Surrogate-model predictions

compound & theory & remark & work of separation [J m⁻²] \\
\hline
Pm-3m Ba3SnO(100) on R-3m PdCoO2(0001) & estimated r²SCAN+rVV10 & - & 3.88 \\
V$_{3}$B$_{4}$(001) on a NaMgAs(101) substrate & estimated r²SCAN+rVV10 & this method failed a lab check: work of separation & 1.54 \\
titanium dioxide (110) (P4$_{2}$/mnm) on a zinc chloride (010) substrate & estimated r²SCAN+rVV10 & - & 0.71 \\
body-centered cubic tungsten(100) on a vanadium phosphide (10$\bar{1}$0) substrate & estimated r²SCAN+rVV10 & - & 4.25 \\
dirhodium phosphide (111) on a palladium monosilicide (011) substrate & estimated r²SCAN+rVV10 & - & 2.69 \\
Pm-3m TbMg(110) on P-3m1 SrMg2Bi2(0001) & estimated r²SCAN+rVV10 & this method failed a lab check: work of separation & 1.14 \\
thallium(10$\bar{1}$0) on a LaRu$_{2}$(100) substrate & estimated r²SCAN+rVV10 & - & 1.79 \\
ruthenium aluminide (110) on a LaCu$_{2}$(10$\bar{1}$1) substrate & estimated r²SCAN+rVV10 & - & 3.07 \\
P-6m2 NbN(10-11) on Fm-3m AgBr(110) & estimated r²SCAN+rVV10 & this method failed a lab check: work of separation & 2.28 \\
palladium diantimonide (111) on a Pt$_{6}$Si$_{5}$(001) substrate & estimated r²SCAN+rVV10 & - & 2.27 \\
I4/mmm TiH2(101) on Fm-3m TaC(100) & estimated r²SCAN+rVV10 & - & 2.01 \\
film of iridium(001) on Sr-terminated strontium hafnate (101) & estimated r²SCAN+rVV10 & this method failed a lab check: a work of adhesion's change between two substrates & 1.36 \\